Sc2In2Ir3PdAu2 in C2/m, no. 12
functional: ML-r2SCAN
phonon-limited resistivity at 300 K: 17.6 μΩ cm

Nd4O4Se3 in Amm2, no. 38, vacancy-mediated oxygen self-diffusion, ion charge: -2, path: the easiest
functional: ML-HSE06 on a learned potential's paths
migration barrier: 0.82 eV